lanthanum platinum tin antimonide (LaPt2SnSb) (space group P4/nmm) was studied in ML-HSE, where its predicted electronic band gap equals 0.00 eV. InAs0.9375P0.0625/CdS on InP(001) was studied in ML-HSE06 + spin-orbit coupling (remark: this method failed a lab check), where its valence band offset of InAs0.9375P0.0625 with respect to CdS equals 1.45 eV. Within ML-r²SCAN, mercury in rhodium at 600 K is found to have a grain-boundary segregation free energy ΔG_seg of -0.71 eV. Within ML-r²SCAN, HfMnSn2Pt2S8 (space group P1) (remark: without LO-TO splitting) is found to have a top zone-centre optical mode of 360 cm^-1. Within ML-r2SCAN with HSE06 band edges, Ni vacancy in Ni2MnGeS4 (space group Pmn21) (in the growth that favours it most) (remark: further charges may be stable) is found to have a formation energy with the Fermi level at midgap of 0.57 eV. Within ML-r2SCAN+rVV10, the Nb(100)/1L WSi2N4 junction is found to have an unrelaxed interfacial cleavage energy of 0.79 J/m2. Within ML-r2SCAN+rVV10, the trigonal TiTe2(0001)/TiSi2-type RuAl2(101) interface (remark: this method failed a lab check) is found to have an ideal work of separation of 1.01 J/m2. a hexagonal Mg(10-11) contact on rhombohedral KSmS2(10-14), fit 2 was studied in ML-r2SCAN+rVV10 with HSE06 band edges (remark: this method failed a lab check; 4f levels left out), where its n-type Schottky barrier height equals 0.43 eV. Within ML-HSE, the (11-2) surface of MgGa2F6 (space group C2/c) (from the bulk band edges) is found to have an ionization potential of 8.73 eV. Within ML-r²SCAN, Sn2Cu2Bi intermetallic (space group Immm) is found to have a Drude plasma energy ħΩ_p of 7.03 eV. Be6(OH)S5Cl (space group P21/m) was studied in ML-r²SCAN, where its r2SCAN electronic dielectric constant equals 3.91. Within ML-r2SCAN+rVV10, strontium indium phosphide (Sr3InP3) (space group Cmce) is found to have an electron band mass of 0.49 m_e.